Estimates, from a fitted model

Columns: ML-estimated zero-frequency dielectric constant; ML-estimated band gap energy [eV]; ML-estimated energy of formation [eV/atom]; ML-estimated thermal conductivity k [W/(m K)]; ML-estimated linear thermal expansion coefficient [10⁻⁶/K]
Ca2HfReO6: 20.9 1.5 -2.99 3.24 8.1
Gd2Lu2MnNiO9: 18.6 2.0 -3.13 1.84 9.8
MnTe2Ag3: 18.2 0.75 -0.24 0.436 17.4
GeO: 14.2 2.0 -1.41 6.4 15.5
Ta0.23Nb0.77AgO3: 229 2.8 -2.10 1.28 8.7
ZnMnF6: 7.0 3.4 -2.57 2.85 18.3
Ba4AsPO [No. 107]: 34.4 1.1 -1.66 0.73 15.7
Ca0.74Ba0.26MnO3: 36.6 1.8 -2.57 2.34 11.0
SmH5S2O8: 7.0 6.6 -1.64 1.19 21.7
Tl5Br7: 23.8 2.5 -0.86 0.344 35.4
Na7CaSc15Y2S30 [No. 155]: 15.7 2.4 -2.07 2.19 13.2
Gd2As3.9P0.1S13: 11.4 2.3 -0.68 1.35 15.8
Sr3TiO5: 17.8 4.0 -3.30 1.96 12.3
AsTiInO6: 23.7 3.3 -2.17 5.00 6.9
Ni3P1.92Ta0.08O8: 6.5 4.6 -2.01 4.93 9.8
Eu0.99Ba0.01Se [Fm-3m]: 11.9 2.2 -2.33 3.05 13.7
NaAgWO4: 8.6 3.4 -1.78 1.13 17.5
Si2P6Pt3O25: 5.7 2.9 -2.05 5.6 10.0
Ba4SrSb4O15: 17.6 3.9 -2.48 1.74 11.5
Ca3GaAs3: 16.2 1.1 -1.10 1.81 14.6
KCeNb2O7: 45.7 2.5 -3.11 1.64 10.9
LaMn4In3O10: 20.5 2.6 -2.19 2.89 10.4
Sr3ScTa3O12: 31.1 4.4 -3.38 1.28 8.9
N0.9C0.1: 3.62 5.3 0.72 2.84 34.2
CaTl6Te10: 37.3 0.59 -0.35 0.393 21.6
MgP2O6: 5.6 8.5 -2.73 5.5 10.2
Ti0.98Hf0.02O2: 56 3.2 -3.27 6.1 6.9
Sr2Ti2ZnO7: 43.7 3.6 -3.15 1.91 11.2
Ca4ErB3Se10: 11.4 2.4 -1.33 1.03 12.4
BaZr0.998Cr0.002O3: 48.3 4.7 -3.70 7.3 7.1
Ba2ZnSn2O7 [No. 113]: 12.7 3.7 -2.41 2.43 10.6
CaZrSi3O9: 8.3 6.7 -3.36 3.30 1.9